These calculated values have been blurred a little, so none is exact

## InP (space group F-43m), Hf_In-V_In pair [-2], zinc-blende
approximate r2SCAN results
kinetic barrier to long-range diffusion (in all three dimensions): 1.27 eV

## Cu2O (space group Pn-3m), Ge migration by the interstitial mechanism, cuprite, charge 0
approximate r2SCAN results
remark: The lowest form's or the saddle's largest moves, in the smaller cell and then in HSE06, add up to over 0.8 Å, so HSE06's value is less sure
hopping barrier for long-range diffusion (in all three dimensions): 0.87 eV

## ZnTe (space group F-43m), diffusing O interstitials in the -2 charge state, zinc-blende
approximate HSE06 results
activation energy for migration (in all three dimensions): 1.66 eV

## Al2O3 (space group R-3c), interstitial zinc diffusion, corundum, charge +2
approximate r2SCAN results
diffusion barrier (in all three dimensions): 2.46 eV

## orthorhombic NiSi, Au_Ni–V_Ni pair
approximate r2SCAN results
migration energy (along [0 1 0]): 3.07 eV

## fcc Ni, Ni-site Cu with an adjacent Ni vacancy
approximate r2SCAN results
hopping barrier for long-range diffusion (in all three dimensions): 0.84 eV

## Ru (space group P63/mmc), Ni_Ru with a neighbouring V_Ru, hcp
approximate r2SCAN results
migration barrier (in all three dimensions): 2.06 eV

## W (space group Im-3m), Mg_W bound to a nearest-neighbour W vacancy, bcc
approximate r2SCAN results
hopping barrier for long-range diffusion (in all three dimensions): 1.61 eV

## HfO2, Ca interstitial [+2], polar orthorhombic
approximate r2SCAN results
remark: r2SCAN's barrier changed by +0.47 eV from the smaller supercell to the larger, so it may not be converged in the cell's size
long-range migration barrier (along [0 0 1]): 2.31 eV

## wurtzite GaN, Mg on interstitial sites [+2]
approximate HSE06 results
energy barrier for diffusion (excluding formation) (in all three dimensions): 2.39 eV

## silicon, Co on interstitial sites in the 0 charge state, unpaired electrons: 1
approximate r2SCAN results
migration enthalpy (in all three dimensions): 0.32 eV

## AlAs (space group F-43m), interstitial Ga atoms, q = +1, zinc-blende
approximate HSE06 results
migration enthalpy (in all three dimensions): 1.33 eV